According to ML-HSE06, titanium silver silicide (TiAgSi) [Pnma, no. 62] has an estimated band gap Eg of 0.00 eV.

At the ML-r2SCAN level, Ti8Mn4Si8NiRh3 [P4/mmm, no. 123] shows a Drude plasma frequency of 1.93 eV.